Task: estimate the ML-BEEF-vdW result for Sr8Pd23MoO32 (I-4m2).
Answer: estimated bandgap energy 0.00 eV

Task: estimate the ML-HSE06 result for Cs₂Hg₃Se₄ (Ibam).
Answer: estimated bandgap energy 2.33 eV

Q: What does ML-r2SCAN give for the (0001) surface plane of HoMg₃ (P6₃/mmc)?
A: The surface energy γ is 0.92 J m⁻².

Task: estimate the ML-r2SCAN result for Au₂Cu₃Zn₄ (C2/m).
Answer: ωp 8.21 eV